Neither calculated nor measured, every value below is a machine-learned model's estimate of what the named method would find. Some random noise has been added.

The segregation energy (best interface site versus semiconductor bulk, negative values favour pile-up) obtained with ML-r2SCAN for B at an interstitial site at the buried interface of W-covered Si(110) (remark: an idealized interface) is -3.8 eV.
Evaluating the interfacial dopant segregation energy for Cr (bcc) on SiGe(001) with Ti at an interstitial site at the interface (remark: an idealized interface) with ML-r2SCAN gives about -2.1 eV.
According to ML-HSE06, the defect-pair binding energy (all species neutral, positive for attraction) for a pair of adjacent defects in In0.5Ga0.5As, with In and Ga in alternate (001) planes (the real alloy is mostly random) comprising B occupying one Ga site and vanadium at a site normally held by In equals 0.5 eV.
The entry for W(110) in contact with ζ-Fe2N-type V2C(111) across an interface containing an amount of S equivalent to 3/4 ML (remark: not checked against measurements) records the ML-r2SCAN interfacial work of separation as 1.77 J/m².
Next is an interstitial Co atom located at the Si(001)/amorphous Hf2La2O7 boundary (remark: an idealized interface; a learned potential made the glass), where ML-r2SCAN puts the segregation energy (best interface site versus semiconductor bulk, negative values favour pile-up) at 0.21 eV.
The ML-r2SCAN functional places the segregation energy (energy change on moving the dopant from inside the semiconductor to its most stable interface site) for one Cl atom in an interstitial position at the interface that Si(001) forms with TaC (remark: an idealized interface) at -3.6 eV.
The ML-r2SCAN interfacial segregation energy (energy at the preferred interface site, taking the semiconductor interior as zero) for N at an interstitial site at the junction of amorphous Y2O3 and Si(001) (remark: an idealized interface; a learned potential made the glass) is -2.1 eV.
The ML-r2SCAN+rVV10 prediction for the work of separation (relaxed, with the impurity staying on whichever surface gives the lower energy) of Pb(001) deposited over S impurities at 1.0e15 cm⁻² on TaN(110) (rock salt structure) (remark: this method has passed no lab check, and failed one on pairs that react) is about 0.6 J/m2.
The ML-r2SCAN+rVV10 data give the relaxed work of separation for an interface holding F at a dose of 5.4e14 cm^-2 between Ag(001) and rock salt-type TiC(001) (remark: this method has passed no lab check, and failed one on pairs that react) as about 1.3 J/m².
Density functional theory with ML-HSE06 puts the pair binding energy (energy of the isolated neutral defects minus that of the neutral pair) for a defect pair in silicon with Ge at a site normally held by Si next to Pt at an interstitial site at 0.18 eV.
The entry for an extra Ag atom between lattice sites as a nearest neighbour of one Al atom in an interstitial position in SiGe (F-43m) records the ML-HSE06 binding energy (cost of moving the two defects far apart, all species neutral) as 1.09 eV.
With the ML-r2SCAN+rVV10 functional, the relaxed work of adhesion for Mo(110) on thortveitite-type Y2Si2O7(110) with an amount of Ti equivalent to 0.55 ML where the two meet (remark: this method failed a lab check: a work of adhesion's change between two substrates) works out to 2.06 J/m².
The predicted segregation energy (final minus initial energy as the dopant leaves the semiconductor interior for the best interface site) for the F interstitial at the buried interface of Gd3Si5-covered Ge(001) (remark: an idealized interface), using ML-r2SCAN, is about -3.0 eV.
Result for the Nb3Ga2 (relaxed from COD 1523839)/Si(110) heterointerface hosting As substituting for Si (remark: an idealized interface), ML-r2SCAN level, segregation energy: about -0.8 eV.
Our ML-HSE06 estimate of the neutral binding energy (referenced to the two isolated neutral defects, positive if pairing is favoured) for wurtzite GaN containing vanadium at a site normally held by Ga and the Mn_i defect as nearest neighbours is 1.40 eV.
